Estimated by a model fitted to DFT

## SrSi$_{6}$N$_{8}$ (100) with an iridium (111) overlayer
estimated r2SCAN+rVV10 results
remark: this method failed a lab check: work of separation
work of separation (WoS): 2.67 J/m²

## Fm-3m TiC(100) on C2/m Zn2V2O7(021)
estimated r2SCAN+rVV10 results
remark: this method failed a lab check: work of separation
work of separation (WoS): 0.72 J/m²

## LaCu$_{2}$ (0001) with an osmium (10$\bar{1}$1) overlayer
estimated r2SCAN+rVV10 results
work of separation (WoS): 4.18 J/m²

## lanthanum hexaboride (111) with a nickel (100) overlayer
estimated r2SCAN+rVV10 results
work of separation (WoS): 2.98 J/m²

## palladium silicide (11$\bar{2}$1) with a SrPd$_{2}$ (111) overlayer
estimated r2SCAN+rVV10 results
work of separation (WoS): 2.38 J/m²

## zinc hexafluorostannate (01$\bar{1}$2) with an YCu$_{5}$ (0001) overlayer
estimated r2SCAN+rVV10 results
remark: this method failed a lab check: work of separation
work of separation (WoS): 1.43 J/m²

## Pt$_{2}$Te$_{3}$ (0001) with a tantalum digermanide (10$\bar{1}$1) overlayer
estimated r2SCAN+rVV10 results
work of separation (WoS): 0.9 J/m²

## pentatitanium trisilicide (0001) with a lutetium monosulfide (100) overlayer
estimated r2SCAN+rVV10 results
work of separation (WoS): 2.05 J/m²

## yttrium (0001) bonded to Mn5Si3-structured pentatitanium trisilicide (10$\bar{1}$0)
estimated r2SCAN+rVV10 results
remark: this method has passed no lab check, and failed one on pairs that react
interfacial cleavage energy: 3.05 J/m²

## P63/mmc Tm(10-10) on Fm-3m NdTe(100)
estimated r2SCAN+rVV10 results
work of separation (WoS): 1.48 J/m²

## indium arsenide (100) with an AlTi$_{4}$N$_{3}$ (0001) overlayer
estimated r2SCAN+rVV10 results
remark: this method failed a lab check: work of separation
work of separation (WoS): 3.29 J/m²

## lanthanum indate (100) with a sodium lutetium sulfide (10$\bar{1}$4) overlayer
estimated r2SCAN+rVV10 results
work of separation (WoS): 1.08 J/m²